Estimates for ideal, clean interfaces

crystal	theory	remark	work of separation [J/m²]
CaTi2O4 (001) (Cmcm)/Nb3Pt (110) (Pm-3n)	ML-predicted r2SCAN+rVV10	-	2.78
Fm-3m Ni(111) on F-43m SiC(110)	ML-predicted r2SCAN+rVV10	this method failed a lab check: work of separation	3.83
Fm-3m NbN(100) on F-43m ZrCoBi(100)	ML-predicted r2SCAN+rVV10	this method failed a lab check: work of separation	2.13
BaNb4O6 (001) (P4/mmm)/YCuO2 (11-22) (P6_3/mmc)	ML-predicted r2SCAN+rVV10	this method failed a lab check: work of separation	1.48
Ag (110) (Fm-3m)/ZrGe2 (010) (Cmcm)	ML-predicted r2SCAN+rVV10	-	2.03
Fe (110) (Im-3m)/Zr2N2S (0001) (P6_3/mmc)	ML-predicted r2SCAN+rVV10	this method failed a lab check: work of separation	3.05
Pb(111) on B-ended HfB2(0001) (aluminium diboride structure)	ML-predicted r2SCAN+rVV10	this method has passed no lab check, and failed one on pairs that react	2.17
Cu2ZnGeS4 (001) (I-42m)/InNbO4 (110) (P2/c)	ML-predicted r2SCAN+rVV10	-	0.68
P4/mbm Ta3B2(110) on I41/amd HfSiO4(101)	ML-predicted r2SCAN+rVV10	this method failed a lab check: work of separation	2.43
Fm-3m Cu(110) on Fm-3m NdN(100)	ML-predicted r2SCAN+rVV10	this method failed a lab check: work of separation	1.95
LaMg3 (110) (Fm-3m)/Cr (110) (Im-3m)	ML-predicted r2SCAN+rVV10	-	2.7
Rh(001) on CoSi(110) (FeSi structure)	ML-predicted r2SCAN+rVV10	this method has passed no lab check, and failed one on pairs that react	4.32
TaO2 (101) (P4_2/mnm)/AuSn (0001) (P6_3/mmc)	ML-predicted r2SCAN+rVV10	-	1.74
YIr2 (110) (Fd-3m)/C (110) (Fd-3m)	ML-predicted r2SCAN+rVV10	this method failed a lab check: work of separation	4.31
Pd3Sn (100) (Pm-3m)/CrSb (10-10) (P6_3/mmc)	ML-predicted r2SCAN+rVV10	-	2.64
W (111) (Im-3m)/NbN (10-10) (P-6m2)	ML-predicted r2SCAN+rVV10	-	3.22
La2O3 (0001) (P-3m1)/CuBS2 (110) (I-42d)	ML-predicted r2SCAN+rVV10	-	0.68
Ir (110) (Fm-3m)/CaMg2Bi2 (0001) (P-3m1)	ML-predicted r2SCAN+rVV10	this method failed a lab check: work of separation	2.81
Ir3Si4 (100) (Pnma)/FePt (001) (P4/mmm)	ML-predicted r2SCAN+rVV10	-	4.25
Os (10-10) (P6_3/mmc)/BaO (100) (Fm-3m)	ML-predicted r2SCAN+rVV10	this method failed a lab check: work of separation	1.37
P-3m1 Mg3Sb2(0001) on Fm-3m K2Se(111)	ML-predicted r2SCAN+rVV10	-	0.58
MgB2 (10-11) (P6/mmm)/InSbS3 (001) (Pnma)	ML-predicted r2SCAN+rVV10	this method failed a lab check: work of separation	1.16
HfB2 (0001) (P6/mmm)/VTc (111) (Pm-3m)	ML-predicted r2SCAN+rVV10	-	4.92
I4/mcm KInTe2(110) on P-3m1 Hf2N2S(01-11)	ML-predicted r2SCAN+rVV10	-	0.42